These calculated values have been blurred a little, so none is exact.

Applied to an oxygen vacancy defect (Vac_O) in alpha-Al₂O₃, approximate HSE06 gives the metastable transition level below conduction band (-1/-2) as 0.46 eV.
We report the approximate r2SCAN+rVV10 with HSE06 band edges hole barrier from the lower sheet into the upper for a SiH/WSe₂ heterobilayer (remark: this method failed a lab check: barrier for holes) as about 0.78 eV.
For a system consisting of a molybdenum–nitrogen defect pair (Mo_W–N_S) in tungstenite (WS₂) (P6₃/mmc, #194), the approximate HSE06 binding energy (positive if they attract) (between neutral defects) is about -0.15 eV.
[approximate HSE06] The metastable transition level below conduction band (-1/-2) for a lanthanum–hydrogen defect pair (La_Hf–Hᵢ) in polar orthorhombic HfO₂ (Pca2₁, #29) is 4.4 eV.
For the binding energy (positive if they attract) (Fermi level at the valence band's top) for a boron–carbon defect pair (B_Si–C_N) in beta-Si₃N₄, the approximate HSE06 value is about 1.28 eV.
Applied to an arsenic–carbon defect pair (As_B–C_As) in cubic BAs (F-43m, #216) (remark: As_B–C_As(+1) can rearrange into a lower defect; As_B–C_As can rearrange into a lower defect), approximate r²SCAN gives the lowest energy found relative to the nearest pair (charge +1, 3.97 Å apart) as 1.16 eV.
Note on a fluorine–magnesium defect pair (F_O–Mg_Ti) in anatase TiO₂ (I4₁/amd, #141): binding energy (positive if they attract) (between neutral defects) with approximate HSE06 is 2.78 eV.
Checked the approximate HSE06 metastable transition level below conduction band (0/-1) for a zinc–vacancy defect pair (Zn_Ga–Vac_O) in monoclinic InGaZnO₄ (P2/m, #10, an ordered alloy) and got -0.3 eV.
The table lists the approximate HSE06 transition level above valence band (+1/0) for an yttrium–vacancy defect pair (Y_Al–Vac_Al) in wurtzite AlN (P6₃mc, #186) (remark: Y_Al–v_Al(+1) can rearrange into a lower defect; Y_Al–v_Al can rearrange into a lower defect; the host may rearrange around Y_Al–v_Al(+1)) as 1.1 eV.
The approximate r²SCAN result for the upper bound on the migration barrier (in all three dimensions) of diffusion of nitrogen-site oxygen via nitrogen vacancies in wurtzite GaN (P6₃mc, #186, charge state +2) (remark: The guest and the vacancy have formal charges of one sign, so they may repel, and be kept together only by the definition) is about 4.36 eV.
In the approximate HSE06 description of a fluorine substitutional on oxygen (F_O) in wurtzite BeO, the metastable transition level below conduction band (+1/0) is 1.11 eV.
